Calculated results with some random noise added

approximate HSE06 predicts that Nb on Zr's site next to a vacancy of Zr in monoclinic ZrO2 [P21/c] (remark: the host may rearrange around Nb_Zr–v_Zr(+1); the host may rearrange around v_Zr(0); v_Zr can rearrange into a lower defect) has an energy gain upon Nb_Zr(+1) + v_Zr(0) → Nb_Zr–v_Zr(+1) of 0.39 eV. approximate HSE06 gives a Cl atom at an interstitial site beside a Se atom occupying a Si site in silicon an association energy for Se_Si(0) + Cl_i(0) → Se_Si–Cl_i(0) of 1.51 eV. approximate HSE06 gives a vacant S site with a vacancy on the W sublattice as its nearest neighbour in bulk 2H-WS2 (remark: a lower state of v_S–v_W(-1) may be missing) a transition level for 0/-1 relative to the VBM of 0.58 eV. approximate HSE06 predicts that P at a Te site next to a Te vacancy in zinc-blende CdTe has a binding energy of the neutral pair of 1.5 eV. approximate HSE06 predicts that Cl on C's site next to interstitial C in 4H-SiC [P63mc] (remark: Cl_C–C_i(0) has rearranged away from the named sites; Cl_C–C_i(-1) has rearranged away from the named sites) has a position of the 0/-1 level above the VBM of 2.78 eV. approximate r2SCAN gives Ta interstitial with charge +2 in In0.5Ga0.5As, with In and Ga in alternate (001) planes (the real alloy is mostly random) (unpaired electrons: 1) (remark: The search reached its limit of time before it had tried every likely hop, so a lower path is likelier than usual) a long-range migration barrier (within the (0 0 1) plane) of 1.74 eV. approximate HSE06 predicts that the nearest-neighbour configuration of Zr on the Hf sublattice and substitutional Lu on the Hf site in m-HfO2 has a defect-pair binding energy for Lu_Hf(0) + Zr_Hf(0) → Lu_Hf–Zr_Hf(0) of 0.47 eV. approximate HSE06 gives P occupying one Se site immediately neighbouring the V_Se defect in 2H-WSe2 [P63/mmc] (remark: P_Se–v_Se(-2) has its parts in two layers) a pair binding energy at total charge -2 of 0.37 eV. approximate HSE06 gives the nearest-neighbour pair of Fe at a site normally held by Ga and S at a site normally held by N in wurtzite GaN a charge-neutral pair binding energy of 1.44 eV. approximate HSE06 predicts that a missing In atom beside Sn in place of one Ga atom in InGaZnO4 [P2/m] (an ordered alloy) (remark: Sn_Ga–v_In(0) can rearrange into a lower defect; Sn_Ga–v_In can rearrange into a lower defect; the host may rearrange around v_In(0)) has a E_B (neutral) of 1.63 eV. approximate HSE06 predicts that Mg in place of one Sc atom next to Zr replacing a Sc atom in bixbyite Sc2O3 has a position of the 0/-2 level above the VBM of 5.64 eV. approximate HSE06 predicts that C on N's site next to Sc on Al's site in wurtzite AlN [P63mc] (remark: C_N–Sc_Al(+4) may not be converged) has a ε(+4/+3) above the valence band maximum of -0.11 eV.